Task: estimate the ML-r2SCAN+SOC result for Tl₃K₂RbBr₆ (space group C2/m).
Answer: valence-band spin splitting 0.0 meV

Q: What does ML-r2SCAN+SOC give for Si₂₂H₂₂Cl₂S₂ (space group P-1)?
A: The valence-band spin splitting is 0.0 meV.

Task: estimate the ML-r2SCAN+SOC result for InScSe₂ (space group R3m).
Answer: valence-band spin splitting 0.0 meV

Task: estimate the ML-r2SCAN+SOC result for Ba3SrLa2Sb2O12 (space group R3).
Answer: valence-band spin splitting 0.4 meV